Surrogate-model predictions

Formula	Symmetry	System	Theory	Result
ZrO2	-	Co atom at an interstitial site in charge state +1, monoclinic	ML-estimated r2SCAN	migration enthalpy 2.84 eV
SiC	F-43m	As migration by the interstitial mechanism, 3C, charge -1	ML-r2SCAN	energy barrier for diffusion (excluding formation) 1.77 eV
zinc-blende ZnTe	-	substitutional La on the Zn sublattice diffusing with a Zn vacancy in the -1 charge state	ML-estimated HSE06	long-range migration barrier 1.64 eV
zinc-blende BAs	-	interstitially diffusing Mo [+3]	ML-r2SCAN	activation energy for migration 2.64 eV
GaAs	F-43m	P migration by the vacancy mechanism, zinc-blende, on As's site, paired with a vacancy of As, charge -3	ML-estimated r2SCAN	rate-limiting migration barrier 3.01 eV
SnO	P4/nmm	Fe interstitial, q = +2, tetragonal	ML-estimated r2SCAN	diffusion barrier 0.67 eV
GeO2	-	Sb on interstitial sites [+3], rutile	estimated HSE06	rate-limiting migration barrier 1.92 eV
GaP	-	interstitial Hf in the 0 charge state, zinc-blende	surrogate HSE06	diffusion barrier 1.79 eV